These calculated values have been blurred a little, so none is exact

cubic Sc2O3 [Ia-3], vacancy of O next to a vacancy of O; approximate HSE06 hybrid DFT (remark: at or just beyond a band edge in HSE06); transition level above valence band (-1/-2): 5.37 eV
monoclinic hafnium oxide, Si diffusing interstitially, q=+4; approximate HSE06 hybrid DFT; migration barrier (within the (1 0 0) plane): 3.08 eV
4H-silicon carbide [P63mc], pair made of a H interstitial and Al incorporated on the Si sublattice (H_i–Al_Si); approximate HSE06 hybrid DFT; binding energy (positive if they attract) (between neutral defects): 3.64 eV
α-Al2O3 [R-3c], Ca on Al's site next to N on O's site; approximate HSE06 hybrid DFT (remark: the host may rearrange around Ca_Al–N_O(+2)); transition level above valence band (+2/0): 1.85 eV
2H-aluminum nitride, pair made of Zr incorporated on the Al sublattice and Mg incorporated on the Al sublattice (Zr_Al–Mg_Al); approximate HSE06 hybrid DFT; transition level above valence band (+1/0): -0.31 eV
beta-gallium oxide, pair made of a H interstitial and Mg incorporated on the Ga sublattice (H_i–Mg_Ga); approximate HSE06 hybrid DFT; transition level above valence band (+1/0): 0.64 eV